Predictions of a model fitted to DFT for possibly hypothetical materials (not calculations).

Sr₉Rh₂WN₉ [P2₁/m], nitrogen vacancy hopping, path: the easiest; ML-r2SCAN on a learned potential's paths; E_m 1.6 eV
CdCrF5 [C2/c], Cd migration by the vacancy mechanism, charge: 2, path: the easiest; ML-r2SCAN+U on a learned potential's paths; E_m 1.3 eV
SrV₂O₆ [C2/m], strontium vacancy hopping, ion charge: 2, path: the easiest; ML-r2SCAN on a learned potential's paths; E_m 1.3 eV
Ra₃La(CN₂)₂F₅ [Cc], radium diffusing interstitially, ion charge: 2, path: the easiest; ML-r2SCAN on a learned potential's paths; E_m 0.8 eV
AgInSe₂ [I4̄2d], silver vacancy hopping, ion charge: 1, path: the easiest; ML-r2SCAN on a learned potential's paths; E_m 0.6 eV
Sr4Ti14O23 [Cmmm], O migration by the vacancy mechanism, path: the easiest; ML-r2SCAN on a learned potential's paths; E_m 1.2 eV
Zr₂RhB₄ [I4/mmm], boron diffusing interstitially, path: the easiest; ML-r2SCAN on a learned potential's paths; E_m 1.1 eV
PdFe [P63/mmc], Pd migration by the interstitial mechanism, path: the easiest; ML-r2SCAN on a learned potential's paths; E_m 0.3 eV
BiCoTeO6 [P312], Bi migration by the vacancy mechanism, charge: 3, path: the easiest; ML-r2SCAN+U on a learned potential's paths; E_m 2.8 eV
Ba2CeO4 [Cmce], O migration by the vacancy mechanism, charge: -2, path: the easiest; ML-r2SCAN on a learned potential's paths; E_m 0.5 eV
MgS [F4̄3m], magnesium vacancy hopping, ion charge: 2, path: the easiest; ML-HSE06 on a learned potential's paths; E_m 0.8 eV
MgZn₄Se₅ [R3m], zinc vacancy hopping, ion charge: 2, path: the easiest; ML-r2SCAN on a learned potential's paths; E_m 1.1 eV